Approximate values from a learned model for known or invented materials (not first-principles results).

crystal  space group  theory  states at the Fermi level [per eV per atom]
Pd2AuIn  I4/mmm  ML-r²SCAN  0.249
Ba2Al3InSn3Ge  P4/mmm  ML-r²SCAN  0.302
Ta2HfCo9  R-3m  ML-r²SCAN  1.08
Sn35Y24Sb5  P4/mmm, No. 123  ML-r²SCAN  0.326